Estimated by a model fitted to DFT

{"formula": "YNi2(111)/TbHg(100) junction", "xc": "estimated r²SCAN+rVV10", "work of separation [J/m²]": 3.1}
{"formula": "I4/mcm Ta2B(001) on I41/a BaWO4(001)", "xc": "estimated r²SCAN+rVV10", "remark": "this method failed a lab check: work of separation", "work of separation [J/m²]": 1.3}
{"formula": "LiPd(10-11)/MgCu2(110) junction", "xc": "estimated r²SCAN+rVV10", "work of separation [J/m²]": 2.5}
{"formula": "Pnma SrHfO3(001) on P42/nmc Zn3P2(100)", "xc": "estimated r²SCAN+rVV10", "work of separation [J/m²]": 1.2}
{"formula": "VIr3(110)/Ga2Se3(010) junction", "xc": "estimated r²SCAN+rVV10", "remark": "this method failed a lab check: work of separation", "work of separation [J/m²]": 2.5}
{"formula": "Mo5Si3(101)/YAg(100) junction", "xc": "estimated r²SCAN+rVV10", "work of separation [J/m²]": 3.5}
{"formula": "FeAl6(001)/Ir4Si5(10-1) junction", "xc": "estimated r²SCAN+rVV10", "work of separation [J/m²]": 2.9}
{"formula": "ZrS(001)/CaTi2O4(001) junction", "xc": "estimated r²SCAN+rVV10", "work of separation [J/m²]": 1}
{"formula": "Pt3Sn(111)/C49-structured ZrSi2(001)", "xc": "estimated r²SCAN+rVV10", "remark": "this method has passed no lab check, and failed one on pairs that react", "work of separation [J/m²]": 3.3}
{"formula": "GdGaO3(100)/rhombohedral LaAlO3(10-14) junction", "xc": "estimated r²SCAN+rVV10", "work of separation [J/m²]": 3.3}
{"formula": "Sc2C(01-11)/TaMoN(001) junction", "xc": "estimated r²SCAN+rVV10", "work of separation [J/m²]": 2.6}
{"formula": "tetragonal ZrO2(100)/Bi2Se3(0001) junction", "xc": "estimated r²SCAN+rVV10", "work of separation [J/m²]": 0.5}
{"formula": "I-42d MgGeP2(110) on Fm-3m Mg2Ge(110)", "xc": "estimated r²SCAN+rVV10", "work of separation [J/m²]": 1.3}
{"formula": "Cd(0001)/InF3(01-12) junction", "xc": "estimated r²SCAN+rVV10", "remark": "this method failed a lab check: work of separation", "work of separation [J/m²]": 0.6}
{"formula": "Fd-3m Ti2C(110) on P6/mmm HfB2(10-11)", "xc": "estimated r²SCAN+rVV10", "work of separation [J/m²]": 4.3}
{"formula": "Fm-3m TiN(100) on P63/mmc Ti2AlN(0001)", "xc": "estimated r²SCAN+rVV10", "work of separation [J/m²]": 3.2}
{"formula": "P63/mmc Mg(0001) on Pmmn TaNi3(001)", "xc": "estimated r²SCAN+rVV10", "work of separation [J/m²]": 2.9}
{"formula": "Fm-3m Pt(110) on P-6m2 WC(11-20)", "xc": "estimated r²SCAN+rVV10", "work of separation [J/m²]": 5.2}
{"formula": "InSb(100)/Ca2Ge(100) junction", "xc": "estimated r²SCAN+rVV10", "work of separation [J/m²]": 1.4}
{"formula": "Fm-3m Li2O(111) on C2/c Ba2ZnO3(010)", "xc": "estimated r²SCAN+rVV10", "work of separation [J/m²]": 0.5}
{"formula": "Cu(111)/Sr2TiO4(110) junction", "xc": "estimated r²SCAN+rVV10", "remark": "this method failed a lab check: work of separation", "work of separation [J/m²]": 1}
{"formula": "Immm V3B4(110) on Fm-3m Co(100)", "xc": "estimated r²SCAN+rVV10", "work of separation [J/m²]": 4.4}
{"formula": "ScAl3(110)/InP(100) junction", "xc": "estimated r²SCAN+rVV10", "remark": "this method failed a lab check: work of separation", "work of separation [J/m²]": 2.4}
{"formula": "NbRu(101)/TiB2(0001) junction", "xc": "estimated r²SCAN+rVV10", "work of separation [J/m²]": 5.8}